Estimates for ideal, clean interfaces

VFeSb(110) on top of CdTe(110) | ML-r2SCAN+rVV10 | work per unit area to separate the interface into two free surfaces: 1.32 J/m^2
YNi$_2$(111) on top of GeSb$_2$Te$_4$(0001) | ML-r2SCAN+rVV10 (remark: this method failed a lab check: work of separation) | work per unit area to separate the interface into two free surfaces: 1.96 J/m^2
NdGa$_2$(0001) on top of V$_2$AlC(0001) | ML-r2SCAN+rVV10 | work per unit area to separate the interface into two free surfaces: 3.63 J/m^2
ZrTe(10$\bar{1}$0) on top of Tl(10$\bar{1}$0) | ML-r2SCAN+rVV10 | work per unit area to separate the interface into two free surfaces: 0.63 J/m^2
Pm-3m NbIr3(110) on C2/c Pd5B2(100) | ML-r2SCAN+rVV10 | work per unit area to separate the interface into two free surfaces: 4.52 J/m^2
Ti$_3$AlC$_2$(0001) on top of TiSb$_2$(112) | ML-r2SCAN+rVV10 | work per unit area to separate the interface into two free surfaces: 3.38 J/m^2
FeNi$_3$(100) on top of ZrIr$_3$(100) | ML-r2SCAN+rVV10 | work per unit area to separate the interface into two free surfaces: 5.08 J/m^2
Pa-3 PdAs2(111) on R-3c Al2O3(0001) | ML-r2SCAN+rVV10 (remark: this method failed a lab check: work of separation) | work per unit area to separate the interface into two free surfaces: 0.89 J/m^2
Sb(0001) on top of ZrMo$_2$O$_8$(20$\bar{1}$) | ML-r2SCAN+rVV10 (remark: this method failed a lab check: work of separation) | work per unit area to separate the interface into two free surfaces: 0.48 J/m^2
Cu(110) on top of Rb$_2$PtS$_2$(001) | ML-r2SCAN+rVV10 (remark: this method failed a lab check: work of separation) | work per unit area to separate the interface into two free surfaces: 0.53 J/m^2
Nb(110) on top of Sc$_2$Se$_3$(001) | ML-r2SCAN+rVV10 (remark: this method failed a lab check: work of separation) | work per unit area to separate the interface into two free surfaces: 1.83 J/m^2
Ti$_2$O(01$\bar{1}$1) on top of Mg(10$\bar{1}$1) | ML-r2SCAN+rVV10 | work per unit area to separate the interface into two free surfaces: 1.87 J/m^2
Pnma Cr3C(011) on Fm-3m LiBr(110) | ML-r2SCAN+rVV10 (remark: this method failed a lab check: work of separation) | work per unit area to separate the interface into two free surfaces: 1.12 J/m^2
ZnWO$_4$(110) on top of hexagonal ZnS(0001)A | ML-r2SCAN+rVV10 | work per unit area to separate the interface into two free surfaces: 1.04 J/m^2
RbI(110) on top of As$_2$Te$_3$(001) | ML-r2SCAN+rVV10 | work per unit area to separate the interface into two free surfaces: 0.24 J/m^2
ScTe(10$\bar{1}$0) on top of KTbS$_2$(0001) | ML-r2SCAN+rVV10 (remark: this method failed a lab check: work of separation) | work per unit area to separate the interface into two free surfaces: 0.29 J/m^2